ML estimates for real and hypothetical materials

formula  space group  case  functional  remark  result
C7H6AgN5  P21/c  -  ML-r2SCAN+rVV10  -  electron effective mass 4.2 electron masses
a-SiO2/a-HfO2 (oxide layer: 50% P + 50% U)  -  -  ML-r²SCAN  a learned potential made the glass; this method failed a lab check; the HfO2 is largely crystalline  threshold shift -0.452 V
bilayer CrSbTe3  -  -  ML-r2SCAN+rVV10  this method failed a lab check  work of separation 0.318 J/m²
Mg2Sr2In2N  I41/amd  (101) surface  ML-r²SCAN  -  work function 2.68 eV
zirconium silicon sulfide/1L tin selenide contact  -  -  ML-r2SCAN+rVV10 with HSE06 band edges  this method failed a lab check  electron barrier 1.33 eV
Rb3AcBi2S6  P-1  -  ML-r2SCAN+rVV10  -  electron effective mass 0.90 electron masses
Sn2Te  I-4  -  ML-r2SCAN+rVV10  -  plasma frequency 1.39 eV
magnesium chloride (0001) on a SiC2N4(111) substrate  -  -  ML-r2SCAN+rVV10 with HSE06 band edges  -  valence offset (film less substrate) -2.79 eV
BiAl72O72N23  P3m1  -  ML-r2SCAN+U  -  electron effective mass 0.63 electron masses
amorphous Zr48Fe21Y19Mg12 oxide  -  -  ML-r2SCAN+rVV10  a learned potential made the glass  formation energy -3.37 eV/atom
a-SiO2/a-HfO2 (oxide layer: 75% Eu + 25% Mo)  -  -  ML-r²SCAN  a learned potential made the glass; this method failed a lab check; the HfO2 is largely crystalline  threshold shift -0.334 V
nickel containing dissolved titanium at 500 kelvin  -  -  ML-r²SCAN  -  free energy of segregation to grain boundaries -0.41 eV
ZnAl4O7  Cmcm  -  ML-r²SCAN  -  electronic permittivity 2.72
Ba3B2N4  Pnna  T/K = 300  ML-r²SCAN  -  isotopically pure lattice thermal conductivity 1.11 W/(m K)
KP5C  P31  H in an interstitial position  an ML model of the study of a defect (r2SCAN+rVV10, against HSE06's band edges)  further charges may be stable  defect's formation energy in mid-gap, under the growth that favours it 1.13 eV
ordered K0.2Na0.8Cl  R-3m  -  ML-r²SCAN  -  hole mass 3.6 m_e
Si0.55Ti0.45O1.381N0.413 glass  -  -  an ML model of a learned potential  -  density 3.16 g/cm³
Sc2PtS4  Pbam  -  ML-r2SCAN+rVV10  -  estimated band gap 0.43 eV
CsHgF3(100) on an aluminum titanate (010) substrate  -  -  ML-r2SCAN+rVV10 with HSE06 band edges  -  valence offset (film less substrate) 0.03 eV
Mo(110) on MgO(110) (rock salt structure)  -  -  ML-r2SCAN+rVV10 with HSE06 band edges  -  electron barrier 2.58 eV
CaI2  Fm-3m  (111)-oriented surface  ML-r²SCAN  -  ionization energy 6.67 eV
LiCoPO4·H2O  Pmn21  (100)-oriented surface, from the bulk band edges  ML-HSE06  -  ionization energy 6.93 eV
Ba4Zn2NiAuS2  R-3m  -  ML-r2SCAN+rVV10  -  formation energy -1.07 eV per atom
Ti3Sn7O20  Cmmm  vacant Ti site  ML-HSE06  further charges may be stable  transition level above valence band (+1/0) 1.15 eV